Estimates, from a fitted model

For each compound: ML-estimated bulk modulus B [GPa]; ML-estimated heat of formation [eV/atom]; ML-estimated total thermal conductivity [W m⁻¹ K⁻¹]; ML-estimated Debye temperature Θ_D [K]; ML-estimated highest phonon frequency ω_max [cm⁻¹]
La₅ZrIr: 40.0 -0.35 0.65 160 160
BaYN₇C₄: 59 -0.58 3.08 360 2200
Ni₆Al₅: 150 -0.60 57 480 370
Sn₀.₉₄Pb₀.₀₆Br₂: 19.8 -0.87 0.59 130 180
Ca₂PrEu₁₀In₃S₁₈: 55 -2.09 1.24 250 310
Ni(AsS₂)₂: 28.7 -0.31 2.57 240 410
Tl₂PtSe₂: 36.9 -0.34 0.86 130 200
MnC₂: 125 0.30 24.1 530 1500
KTi₆: 56 0.05 13.0 300 310
MgP2: 51 -0.53 7.2 410 480
LaPtP (space group P-62m): 121 -1.45 5.6 260 290
YMnPt₄: 190 -0.79 15.8 280 240
BaNiAsF (space group P4/nmm): 64 -1.96 3.42 260 280
K₃Mn₂SbS₈: 21.4 -0.88 0.98 210 450
Ni(SbSe2)2: 36.0 -0.30 1.04 180 250
ReOsO4: 285 -1.32 12.3 460 750